Machine-learning estimates for materials that may not exist

Calculations on GaIn5F8 [No. 82] with ML-r2SCAN + spin-orbit coupling yield a conduction spin splitting of 0.3 meV.
Calculations on CuPd5F8 [No. 82] with ML-r2SCAN and HSE06 yield a largest shear thickness coupling k2 of 1.3 %.
With ML-r2SCAN, we obtain for MnNi14Cu [P4/mmm] an interband ε2 (1.25 eV) of 30.0.
With ML-r2SCAN, we obtain for SrLa2Si6 [No. 194] a sunlight absorbed by an opaque piece of 33.3 %.
Calculations on IrRa3O5 [No. 9] with ML-HSE06 yield a volume of 18.6 Å³/atom.
Calculations on CdSiO3 [P-1] with ML-r2SCAN yield a Debye temperature of the mean phonon frequency of 843 K.
With ML-r2SCAN+rVV10, we obtain for Y6SbAs2Se3 [C2] a states at the Fermi level of 0.347 per eV per atom.
With ML-r2SCAN shifted to the HSE06 gap + spin-orbit coupling, we obtain for AlScMgSe4 [No. 91] a birefringence at 589 nm of 0.0192.
Calculations on PbAs2O7 [P21/c] with ML-r2SCAN shifted to the HSE06 gap yield a refractive index at long wavelengths of 1.81.
With ML-r2SCAN, we obtain for In4Ni2LaY [No. 38] a bulk over shear modulus of 2.28.
With ML-r2SCAN, we obtain for Rh3Ca2Si3 [No. 59] a resistivity times mean free path along worst axis of 41.6 ×10⁻¹⁶ Ω m².
With ML-r2SCAN, we obtain for HfNi2Ge [No. 194] a daylight through a 10 nm film of 28.9 %.
Calculations on InBr2 [No. 61] with ML-r2SCAN+rVV10 yield a distance to the next valence band of 0.003 eV.
Calculations on GaInBeO4 [No. 62] with ML-r2SCAN shifted to the HSE06 gap yield a refractive index at long wavelengths of 1.88.
With ML-HSE06 + spin-orbit coupling, we obtain for In0.0625Al0.9375As0.3125Sb0.6875/Al0.6875Ga0.3125As0.25Sb0.75 on GaSb(110) an estimated second layer's gap of 1.27 eV.
Calculations on ZnCu5Pd2 [No. 139] with ML-r2SCAN yield an elastic constant (C66) of 75.4 GPa.